Surrogate-model predictions

compound & functional & remark & result \\
\hline
Nb3Te(110) grown on HfO2(010) (Pbca) & ML-r2SCAN+rVV10 & this method failed a lab check: work of separation & work of separation per unit area 2.5 J/m2 \\
HfIr3(100) grown on Ru(10-10) & ML-r2SCAN+rVV10 & - & work of separation per unit area 6 J/m2 \\
BaNbO3(110) grown on YSi(010) & ML-r2SCAN+rVV10 & - & work of separation per unit area 1.5 J/m2 \\
Li(110) on MgTiO3(0001) (ilmenite structure) & ML-r2SCAN+rVV10 & this method failed a lab check: a work of adhesion's change between two substrates & interface separation energy 1.9 J/m2 \\
hexagonal NbN(10-10) grown on ScAlN2(110) [wurtzite (10-10)] & ML-r2SCAN+rVV10 & this method failed a lab check: work of separation & work of separation per unit area 1.6 J/m2 \\
Nb5Ge3(101) grown on trigonal GeO2(10-10) & ML-r2SCAN+rVV10 & this method failed a lab check: work of separation & work of separation per unit area 3.6 J/m2 \\
CuPd(110) on Al-ended Ti3AlC2(0001) (312 MAX structure) & ML-r2SCAN+rVV10 & this method has passed no lab check, and failed one on pairs that react & interface separation energy 4 J/m2 \\
P4/mbm YB4(001) on P63/mmc TiSe(10-10) & ML-r2SCAN+rVV10 & - & work of separation per unit area 1.8 J/m2 \\
LiPb(10-11) grown on V2C(110) & ML-r2SCAN+rVV10 & - & work of separation per unit area 2.7 J/m2 \\
LaTe(100) grown on MgO(100) & ML-r2SCAN+rVV10 & this method failed a lab check: work of separation & work of separation per unit area 0.4 J/m2 \\
Cr(110) grown on KH(110) & ML-r2SCAN+rVV10 & this method failed a lab check: work of separation & work of separation per unit area 1.2 J/m2 \\
CaTi2O4(001) grown on Nb(100) & ML-r2SCAN+rVV10 & - & work of separation per unit area 2.5 J/m2 \\